Estimates, from a fitted model

Columns: ML-estimated refraction index; ML-estimated Debye temperature [kelvins]; ML-estimated thermal conductivity k [W/(m K)]; ML-estimated volume per atom [Å^3]
gold(III) iodide is 2.76, 104, 0.71, 38
Cl4Cs8N2Pb is 1.89, 108, 0.406, 38
Ga1.92Al0.08O3 is 1.92, 564, 8.4, 10.4
Ga5O14P3Si is 1.74, 423, 2.55, 12.6